Surrogate-model predictions

Task: estimate the ML-estimated r2SCAN+rVV10 result for Au(111) bonded to Ca-terminated orthorhombic perovskite-type CaZrO3(010) (remark: this method failed a lab check: a work of adhesion's change between two substrates).
Answer: ideal work of separation 0.96 J/m²

Task: estimate the ML-estimated r2SCAN+rVV10 result for a film of Ge(111) (Fd-3m) on SrO2(001) (I4/mmm).
Answer: ideal work of separation 1.47 J/m²

Task: estimate the ML-estimated r2SCAN+rVV10 result for a film of Ag(110) (Fm-3m) on YGe(001) (Cmcm).
Answer: ideal work of separation 1.96 J/m²

Task: estimate the ML-estimated r2SCAN+rVV10 result for Pm-3m FeNi3(111) on P-3m1 CaMg2As2(0001) (remark: this method failed a lab check: work of separation).
Answer: ideal work of separation 1.57 J/m²

Task: estimate the ML-estimated r2SCAN+rVV10 result for a film of AlSb(100) (F-43m) on Ba2PbO4(001) (I4/mmm).
Answer: ideal work of separation 1.75 J/m²

Q: What does ML-estimated r2SCAN+rVV10 give for a film of TaSe3(001) (P21/m) on Os(10-11) (P63/mmc)?
A: The ideal work of separation is 2.43 J/m².

Task: estimate the ML-estimated r2SCAN+rVV10 result for a film of TiNiSn(110) (F-43m) on CsAuCl3(112) (I4/mmm).
Answer: ideal work of separation 1.89 J/m²

Q: What does ML-estimated r2SCAN+rVV10 give for a film of MgAg(110) (Pm-3m) on Si(111) (Fd-3m) (remark: this method failed a lab check: work of separation)?
A: The ideal work of separation is 2.39 J/m².

Q: What does ML-estimated r2SCAN+rVV10 give for Al(001) bonded to anti-CdI2-type Nb2C(01−11) (remark: this method has passed no lab check, and failed one on pairs that react)?
A: The ideal work of separation is 3.16 J/m².

Task: estimate the ML-estimated r2SCAN+rVV10 result for a film of Co2MnSi(110) (Fm-3m) on LaOF(001) (P4/nmm) (remark: this method failed a lab check: work of separation).
Answer: ideal work of separation 0.87 J/m²

Task: estimate the ML-estimated r2SCAN+rVV10 result for Pm-3m TiTc(110) on I-42d CdSnP2(101) (remark: this method failed a lab check: work of separation).
Answer: ideal work of separation 2.7 J/m²

Task: estimate the ML-estimated r2SCAN+rVV10 result for a film of VTc(100) (Pm-3m) on Ag(111) (Fm-3m).
Answer: ideal work of separation 2.89 J/m²

Q: What does ML-estimated r2SCAN+rVV10 give for a film of CuAlS2(101) (I-42d) on Pr2O2Se(01-11) (P-3m1)?
A: The ideal work of separation is 0.73 J/m².

Q: What does ML-estimated r2SCAN+rVV10 give for a film of Ti2InN(10-10) (P63/mmc) on TiSe2(0001) (P-3m1)?
A: The ideal work of separation is 1.11 J/m².

Task: estimate the ML-estimated r2SCAN+rVV10 result for a film of NiS(11-20) (R3m) on Sr2Si(100) (Pnma) (remark: this method failed a lab check: work of separation).
Answer: ideal work of separation 1.98 J/m²

Q: What does ML-estimated r2SCAN+rVV10 give for Cmce Ga(100) on P63/mmc MnAs(10-10)?
A: The ideal work of separation is 1.14 J/m².

Task: estimate the ML-estimated r2SCAN+rVV10 result for Nb(110) on Ni2Si(100) (Co2Si structure) (remark: this method has passed no lab check, and failed one on pairs that react).
Answer: ideal work of separation 4.15 J/m²

Q: What does ML-estimated r2SCAN+rVV10 give for Mo(110) bonded to C40-type NbSi2(0001) (remark: this method has passed no lab check, and failed one on pairs that react)?
A: The ideal work of separation is 4.68 J/m².

Task: estimate the ML-estimated r2SCAN+rVV10 result for a film of CoB(210) (Pnma) on Bi2In4S9(100) (P21/m) (remark: this method failed a lab check: work of separation).
Answer: ideal work of separation 0.96 J/m²

Task: estimate the ML-estimated r2SCAN+rVV10 result for I4/mmm TaNi2(110) on P4/mmm MnPt(110).
Answer: ideal work of separation 4.18 J/m²

Q: What does ML-estimated r2SCAN+rVV10 give for Pbcn W2C(010) on P6/mmm CoSn(20-21)?
A: The ideal work of separation is 3.6 J/m².

Task: estimate the ML-estimated r2SCAN+rVV10 result for a film of YPt3(100) (Pm-3m) on Au(100) (Fm-3m).
Answer: ideal work of separation 3.52 J/m²

Q: What does ML-estimated r2SCAN+rVV10 give for a film of PdGe(101) (Pnma) on Sr(10-10) (P63/mmc)?
A: The ideal work of separation is 2.18 J/m².

Q: What does ML-estimated r2SCAN+rVV10 give for a film of ScSb(100) (Fm-3m) on TaGe2(0001) (P6222)?
A: The ideal work of separation is 1.98 J/m².